Estimates, from a fitted model

# ML-estimated bulk modulus B [gigapascals]; ML-estimated microhardness [GPa]; ML-estimated T_m [K]
CaHfMn3SiO11 140 12 1700
Ga6SnSe8 [R-3] 36.9 3.0 1200
KRu2As2 44.1 4.0 1400
EuAsPd 72 3.2 1500
Ho3O12Y5 [Ia-3d] 146 8 2500
EuIrSc3 58 2.3 1400
Ca0.87Cu0.13O 120 7.6 2300
RbErTe2 [R-3m] 30.4 1.3 1600
Na5O3 54 1.9 1200
Eu2S3 81 2.9 1800
SmOs4Si12 188 12 1900
MnH5C5BrN3O2 16.3 2.0 600
Sm2Pb2O7 163 9 1800
Mo2H5O4 49.1 3.9 640
Nb2ZnC 176 4.8 2000
Al6P 81 3.9 970
NaHSi2O5 44.6 5.0 970
Pd3Zn2S8 54 3.4 1000
Co2Mo3C0.74Br0.26 271 10 1700
NdTe12 28.2 1.0 810
Ba0.6Ca1.4CoTeO6 128 7.0 1800
Pm2Zn2Bi4O11 88 4.5 1400
Tl2Ni3S6O18 44.9 4.2 1000
FeCuNiPd 163 2.4 1300